Predictions of a model fitted to DFT for real and hypothetical materials (not calculations).

We ran ML-r²SCAN+rVV10 with HSE06 band edges on the Cu₂GeSe₃(010)/Si(110) heterointerface and found that its valence offset (film less substrate) is 0.23 eV. When I-42m Cu2CdGeSe4(001) on R3m MoS2(0001) is calculated with ML-r²SCAN+rVV10 with HSE06 band edges, the valence offset (film less substrate) is 0.54 eV. We ran ML-r²SCAN+rVV10 with HSE06 band edges on Pnma YCuS2(001) on F-43m InP(100), fit 2 and found that its valence offset (film less substrate) is -0.99 eV. We ran ML-r²SCAN+rVV10 with HSE06 band edges on the cubic ZnS(110)/Rb₂TeCl₆(110) heterointerface and found that its valence offset (film less substrate) is 1.13 eV. We ran ML-r²SCAN+rVV10 with HSE06 band edges on the AlInP₂(112) [zincblende (110)]/hexagonal GaN(112̄0) heterointerface and found that its valence offset (film less substrate) is 1.07 eV. When the Bi₂OS₂(001)/Cs₂S₃(010) heterointerface, lattice match 2 is calculated with ML-r²SCAN+rVV10 with HSE06 band edges, the valence offset (film less substrate) is -0.49 eV. We ran ML-r²SCAN+rVV10 with HSE06 band edges on the Na₃OCl(100)/CuCl(110) heterointerface and found that its valence offset (film less substrate) is -1.15 eV. We ran ML-r²SCAN+rVV10 with HSE06 band edges on the Mg₄Ta₂O₉(0001)/MgSe(100) heterointerface and found that its valence offset (film less substrate) is -2.48 eV. When the BaBr₂(001)/PtS₂(0001) heterointerface is calculated with ML-r²SCAN+rVV10 with HSE06 band edges, the valence offset (film less substrate) is -0.59 eV. We ran ML-r²SCAN+rVV10 with HSE06 band edges on the GeSe(001)/Ta₃N₅(110) heterointerface and found that its valence offset (film less substrate) is 1.46 eV. We ran ML-r²SCAN+rVV10 with HSE06 band edges on the NbRuSb(100)/GaAs(100) heterointerface and found that its valence offset (film less substrate) is -0.17 eV. We ran ML-r²SCAN+rVV10 with HSE06 band edges on the BaTi₂O₅(101̄)/BaTiF₆(112̄0) heterointerface and found that its valence offset (film less substrate) is 3.56 eV. When Fm-3m SrS(100) on Pm-3m BaZrO3(100) is calculated with ML-r²SCAN+rVV10 with HSE06 band edges, the valence offset (film less substrate) is 1.57 eV. We ran ML-r²SCAN+rVV10 with HSE06 band edges on the Te(101̄0)/HfO₂(010) (Pbca) heterointerface and found that its valence offset (film less substrate) is 3.56 eV. When the ZrSiO₄(100)/WS₂(0001) heterointerface is calculated with ML-r²SCAN+rVV10 with HSE06 band edges, the valence offset (film less substrate) is -3.54 eV. When the CdAs₂O₆(101̄2)/GeSe(100) heterointerface is calculated with ML-r²SCAN+rVV10 with HSE06 band edges, the valence offset (film less substrate) is -3.57 eV. When the LiO(0001)/MgF₂(100) heterointerface is calculated with ML-r²SCAN+rVV10 with HSE06 band edges, the valence offset (film less substrate) is 6.48 eV. We ran ML-r²SCAN+rVV10 with HSE06 band edges on F-43m ZrCoBi(110) on Pmc21 ScAlN2(010) [wurtzite (10-10)] and found that its valence offset (film less substrate) is 1.82 eV. When the Zn₂SnO₄(001) [spinel (100)]/zinc-blende BSb(100) heterointerface, lattice match 2 is calculated with ML-r²SCAN+rVV10 with HSE06 band edges, the valence offset (film less substrate) is -2.91 eV. When R-3m RbHoSe2(0001) on Fm-3m NaF(100) is calculated with ML-r²SCAN+rVV10 with HSE06 band edges (remark: 4f levels left out), the valence offset (film less substrate) is 6.09 eV. We ran ML-r²SCAN+rVV10 with HSE06 band edges on the RbBr(100)/Mg₂SiO₄(101) heterointerface and found that its valence offset (film less substrate) is -0.08 eV. When the SrZnO₂(001)/InGaP₂(100) [zincblende (110)] heterointerface is calculated with ML-r²SCAN+rVV10 with HSE06 band edges, the valence offset (film less substrate) is -2.27 eV. We ran ML-r²SCAN+rVV10 with HSE06 band edges on the BaBr₂(001)/Ba₂SnO₄(001) heterointerface and found that its valence offset (film less substrate) is -0.48 eV. We ran ML-r²SCAN+rVV10 with HSE06 band edges on the NdScO₃(001)/NaYS₂(0001) heterointerface (remark: 4f levels left out) and found that its valence offset (film less substrate) is -1.15 eV. When the PbS(111)/SrMg₂Sb₂(0001) heterointerface is calculated with ML-r²SCAN+rVV10 with HSE06 band edges, the valence offset (film less substrate) is -0.28 eV. We ran ML-r²SCAN+rVV10 with HSE06 band edges on the InGaO₃(101̄2)/RbAu(110) heterointerface and found that its valence offset (film less substrate) is -3.40 eV. When the AgInS₂(110)/ilmenite-type CaSnO₃(011̄2) heterointerface is calculated with ML-r²SCAN+rVV10 with HSE06 band edges, the valence offset (film less substrate) is 2.17 eV. When the NdRhO₃(001)/CaSe(100) heterointerface is calculated with ML-r²SCAN+rVV10 with HSE06 band edges (remark: 4f levels left out), the valence offset (film less substrate) is -0.29 eV. We ran ML-r²SCAN+rVV10 with HSE06 band edges on P2/c InNbO4(010) on P-3m1 SrZn2N2(0001), fit 2 and found that its valence offset (film less substrate) is -2.76 eV. We ran ML-r²SCAN+rVV10 with HSE06 band edges on the AlSb(110)/CuBr(100) heterointerface and found that its valence offset (film less substrate) is 0.75 eV. We ran ML-r²SCAN+rVV10 with HSE06 band edges on the Xe(110)/Cu₃TaSe₄(110) heterointerface and found that its valence offset (film less substrate) is -3.39 eV. We ran ML-r²SCAN+rVV10 with HSE06 band edges on the SrF₂(110)/RbCaF₃(100) heterointerface, lattice match 2 and found that its valence offset (film less substrate) is -0.05 eV.